Properties predicted by machine learning for known or invented materials:

When a-LaO₀.₇N₀.₅₃ is calculated with ML-r2SCAN with HSE06's shift (remark: a learned potential made the glass; this method failed a lab check), the estimated Tauc gap energy ET is 2.66 eV.

We ran ML-DFT-r2SCAN on an Ag₃In contact on SiGe(100) and found that its γ_int is 0.75 J/m².

When the MgS₁₋ₓSeₓ (x = 0.125)/AlₓGa₁₋ₓP (x = 0.6875) heterojunction on a (001) InP substrate is calculated with ML-HSE06 + spin-orbit coupling (remark: this method failed a lab check), the valence band discontinuity ΔEv (positive if higher in the first layer) is -1.69 eV.

We ran ML-r2SCAN with HSE06 band edges on a Cl-for-O substitution in pyrite-type zinc peroxide (remark: further charges may be stable) and found that its (1+/0) thermodynamic transition level above the valence band edge is 0.97 eV.